Estimates, from a fitted model

Columns: ML-estimated lattice contribution to the thermal conductivity [W/(m K)]; ML-estimated volume per atom [Å³ per atom]; ML-estimated heat conductivity [W/mK]; ML-estimated Young's modulus E [gigapascals]; ML-estimated bulk modulus [GPa]
RuGe₀.₁₂Sb₂Te₀.₈₈ [No. 204], 1.33, 24, 2.13, 108, 81
CsYSiS₄, 1.17, 27, 1.11, 36.2, 25.4
NaNd₃SiO₇, 1.39, 13.7, 1.55, 143, 120
InAg₀.₂₇Cu₀.₇₃Te₂, 2.15, 30, 1.84, 48.1, 40.0
Ga₂SnPbSe₆, 0.81, 27, 0.68, 41.2, 30.9
K₁₂Sn₇Se₁₇, 0.81, 33, 0.87, 23.7, 17.3
GeCr₃SbO₇, 7.2, 11.5, 2.87, 185, 145
Fe₀.₁₄Cr₀.₈₆As₂, 5.4, 16.4, 4.08, 184, 118
Ti₂ZnSe₂S₃, 2.23, 20, 1.42, 68, 55
Al₄Co₅Mg, 19.6, 12.1, 81, 246, 157
LiGaSiTe₄, 2.05, 30, 1.79, 33.5, 25.0
Ca₄P₂S, 2.16, 24, 2.23, 82, 53
DyMgAs, 5.1, 22, 7.8, 117, 69
Sr₀.₃Ca₀.₇Co₂Si₂, 9.1, 15.7, 32.4, 179, 94
LaMg₂Bi₂, 4.86, 31, 4.04, 64, 40.9